All results below come from a machine-learned surrogate that estimates what the named method would give; none is a calculation or measurement. Some random noise has been added.

The estimated r²SCAN prediction for the segregation energy (energy change on moving the dopant from inside the semiconductor to its most stable interface site) of the Cr_i defect sitting between the Ir$_2$Si (Co2Si type) film and the Si(111) surface (remark: an idealized interface) is -2.0 eV.
The estimated r²SCAN prediction for the interface segregation energy (referenced to the dopant inside the semiconductor, negative if the best interface site attracts it) of interstitial Ru at the junction of TiNiGa and Ge(110) (remark: an idealized interface) is -2.73 eV.
Within estimated r²SCAN, the energy of segregation (dopant at the optimal interface site minus dopant in the semiconductor) for substitutional P on the Si site at the junction of ScCu and Si(100) (remark: an idealized interface) comes to about -0.9 eV.
The estimated r²SCAN data give the best-site segregation energy (interface minus semiconductor interior) for a single Te atom replacing Si at an interface site in the Ti$_2$Pd$_3$ (relaxed from COD 1522188)/SiGe(110) stack (remark: an idealized interface) as -1.7 eV.
Estimated r²SCAN puts the interfacial segregation energy (energy at the preferred interface site, taking the semiconductor interior as zero) for Mo at an interstitial site at the TaNi$_2$ (relaxed from COD 1522278)/Si(111) interface (remark: an idealized interface) at -2.3 eV.
Evaluating the dopant segregation energy for an interstitial Ru atom at the plane of contact between IrSn and Ge(100) (remark: an idealized interface) with estimated r²SCAN gives -1.7 eV.
Our estimated r²SCAN estimate of the interface segregation energy (lowest-energy interface site minus semiconductor bulk site) for a-TaYO$_4$ on Si(100) with one Ru atom in an interstitial position at the interface (remark: an idealized interface; a learned potential made the glass) is -0.4 eV.
The short answer is that the estimated r²SCAN segregation energy (energy change on moving the dopant from inside the semiconductor to its most stable interface site) for the LaIr$_5$ (relaxed from COD 1523280)/Si(111) interface with a substitutional Ga atom (remark: an idealized interface) is -1.0 eV.
If estimated r²SCAN is used for one Bi atom in place of a host Ge atom at the plane of contact between IrGe (MnP type) and Ge(110) (remark: an idealized interface), the resulting minimum segregation energy (interface minus semiconductor interior, at the most favourable site) is about -1.89 eV.
System: the Cl interstitial placed at the TaCr$_2$-on-Si(111) interface (remark: an idealized interface); functional: estimated r²SCAN; interface segregation energy (referenced to the dopant inside the semiconductor, negative if the best interface site attracts it): about -2.5 eV.
As for Co at an interstitial site at the boundary between Si(100) and a film of Ba (remark: an idealized interface), the interface segregation energy (referenced to the dopant inside the semiconductor, negative if the best interface site attracts it) with estimated r²SCAN comes out at about -1.5 eV.
Applied to an extra Sc atom between lattice sites at the interface between LaB$_6$ and Si(100) (remark: an idealized interface), estimated r²SCAN gives the segregation energy per dopant atom as -1.6 eV.
If estimated r²SCAN is used for an interstitial Ag atom located at the Ge(110)/TiNi$_2$Ga boundary (remark: an idealized interface), the resulting solute segregation energy (energy with the dopant at its preferred interface site less that with it in the semiconductor) is about -0.9 eV.
For substitutional Al on the Ge site at the buried interface of ZrMo$_2$-covered Ge(111) (remark: an idealized interface), the minimum segregation energy (interface minus semiconductor interior, at the most favourable site) expected from estimated r²SCAN is -0.7 eV.
